Neural-network predictions for real and hypothetical materials (not simulated directly).

La2Pd3RhGe4 in I4mm by ML-r²SCAN → ε2^inter(1.25 eV) 22.1
YIrCu in Cmcm by ML-r²SCAN → ε2^inter(1.25 eV) 26.8
GaRuAg2 in P4/nmm by ML-r²SCAN → ε2^inter(1.25 eV) 28.0
ordered Ti0.75Zr0.25C in Pm-3m by ML-r²SCAN → ε2^inter(1.25 eV) 21.9
Hf4AuC2S in P-6m2 by ML-r²SCAN → ε2^inter(1.25 eV) 28.8
Sr2NiPd3Al2 in P3m1 by ML-r²SCAN → ε2^inter(1.25 eV) 9.6
La2Rh5SnP2 in P4/mbm by ML-r²SCAN → ε2^inter(1.25 eV) 22.5
HfAs2 in P4/nmm by ML-r²SCAN → ε2^inter(1.25 eV) 15.4
Ca2ZrAlIn7Pd in P3m1 by ML-r²SCAN → ε2^inter(1.25 eV) 33.9
CaMgNi2Ge2 in P-3m1 by ML-r²SCAN → ε2^inter(1.25 eV) 15.7
Ca2CuAu in Amm2 by ML-r²SCAN → ε2^inter(1.25 eV) 16.0
Sr3Pd8Ag in R-3m by ML-r²SCAN → ε2^inter(1.25 eV) 29.6
Sc2Sn3Al in Cmmm by ML-r²SCAN → ε2^inter(1.25 eV) 34.2
GaFeAgSn in P-3 by ML-r²SCAN → ε2^inter(1.25 eV) 36.6
Ca3Rh4Zn4 in I-43m by ML-r²SCAN → ε2^inter(1.25 eV) 43.8
LaYPtCu in Amm2 by ML-r²SCAN → ε2^inter(1.25 eV) 24.6